| Crystal | Space group | Case | Functional | Work function [eV] |
|---|---|---|---|---|
| C₂ReU(001) surface | Pnma, orthorhombic | - | ML-r²SCAN | 4.31 |
| Al₄BaNi(001) surface | Pmma, orthorhombic | - | ML-r²SCAN | 2.01 |
| B₃Ga₃Y₁₀(112̄0) surface | P6̄2m, hexagonal | - | ML-r²SCAN | 3.03 |
| Zr4CdN2 | Cmcm | (130) surface | ML-r²SCAN | 3.59 |